These calculated values have been blurred a little, so none is exact

Q: What does approximate HSE06 give for W at a site normally held by In next to Sn on the Ga sublattice in InGaZnO4 (P2/m) (an ordered alloy) (remark: Sn_Ga–W_In(+4) can rearrange into a lower defect; Sn_Ga–W_In(+4) may not be converged; Sn_Ga–W_In(+3) can rearrange into a lower defect)?
A: The (+4/+3) level measured from the valence band maximum is 1.92 eV.

Q: What does approximate HSE06 give for a single O interstitial paired with substitutional Ti on the Hf site at nearest-neighbour distance in monoclinic HfO2?
A: The +1/0 level relative to the VBM is 1.34 eV.

Q: What does approximate HSE06 give for C on O's site next to Cl on O's site in α-Al2O3 (R-3c) (remark: C_O–Cl_O(+5) may not be converged; C_O–Cl_O(+4) may not be converged; the host may rearrange around C_O–Cl_O(+4); the host may rearrange around C_O–Cl_O(+5))?
A: The ε(+5/+4) − E_V is 0.47 eV.

Task: estimate the approximate HSE06 result for the S_C substitutional defect immediately neighbouring O on the C sublattice in cubic diamond (C).
Answer: E(+2/+1) − E_VBM 1.12 eV